According to ML-r²SCAN+rVV10, the (100) facet of TaAg₃Te₂S₂ (Cmm2, No. 35) (from the bulk band edges) has an ionization potential of 4.46 eV.